Surrogate-model predictions

At the estimated DFT-HSE06 level, Al on Hf's site next to Ge on Zr's site in HfZrO4 (Pc) (an ordered alloy) (remark: shallow levels aren't counted) shows a transition level ε(+1/0) measured down from the CBM of 4.73 eV.
At the surrogate DFT-HSE06 level, the vacancy–cadmium complex (VSn–CdSn) in rutile SnO2 (P4_2/mnm) shows a binding energy Eb (Cd_Sn^-2 + Va_Sn^0 → (Cd_Sn-Va_Sn)^-2, positive means attraction) of 1.03 eV.
At the surrogate DFT-HSE06 level, the hydrogen–arsenic complex (H_i–As_Hf) in monoclinic HfO2 (P2_1/c) shows a binding energy Eb (Fermi level at the host's own trapped hole's level, positive means attraction) of 0.2 eV.
According to ML-DFT-HSE06, the tantalum–sulfur complex (TaZn–SO) in ZnO (zinc oxide) has a binding energy Eb (S_O^0 + Ta_Zn^+2 → (S_O-Ta_Zn)^+2, positive means attraction) of -0.08 eV.
At the ML-predicted DFT-HSE06 level, the carbon–gallium complex (C_i–Ga_Al) in AlN (aluminum nitride) (remark: shallow levels aren't counted) shows a transition level ε(+2/+1) measured from the VBM of 1.74 eV.
According to ML-DFT-HSE06, the rhenium–fluorine complex (ReGa–FO) in β-Ga2O3 (C2/m) has a binding energy Eb (F_O^+1 + Re_Ga^+3 → (F_O-Re_Ga)^+4, positive means attraction) of -1.36 eV.
At the ML-DFT-HSE06 level, interstitial H next to interstitial Na in α-quartz SiO2 (P3221) shows a binding energy Eb (neutral defects, positive means attraction) of 4.47 eV.
According to ML-estimated DFT-HSE06, Ta_i migration in ZrO2 (zirconium oxide) (P4_2/nmc) (tetragonal, +5 charge state) has a migration barrier of 2.86 eV.
At the ML-DFT-HSE06 level, the carbon–beryllium complex (C_i–Be_i) in Cu2O (copper oxide) (Pn-3m) (remark: shallow levels aren't counted) shows a transition level ε(+2/+1) measured from the VBM of 0.13 eV.
At the estimated DFT-HSE06 level, C on S's site next to interstitial Ni in 2H-WS2 (P63/mmc) (remark: shallow levels aren't counted) shows a transition level ε(0/-1) measured down from the CBM of 0.53 eV.
According to ML-DFT-HSE06, the hafnium–gallium complex (HfAl–GaLa) in rhombohedral LaAlO3 (R-3c) has a binding energy Eb (Ga_La^+1 + Hf_Al^+1 → (Ga_La-Hf_Al)^+2, positive means attraction) of 0.2 eV.
According to ML-predicted DFT-HSE06, the tellurium–sulfur complex (TeN–SO) in sinoite (Si2N2O) (remark: shallow levels aren't counted) has a transition level ε(+3/+2) measured down from the CBM of 6.37 eV.